| Compound | Theory | Remark | Electron barrier from the first layer into the second [eV] |
|---|---|---|---|
| GaAs/AlAsP (43.75% P) heterostructure, coherently strained to (001)-oriented InP | ML-HSE06 with spin–orbit coupling | this method failed a lab check | 0.2 |
| In0.6875Ga0.3125As0.375P0.625/Al0.5625Ga0.4375As0.4375Sb0.5625 on InAs(001) | ML-HSE06 with spin–orbit coupling | this method failed a lab check | 0.8 |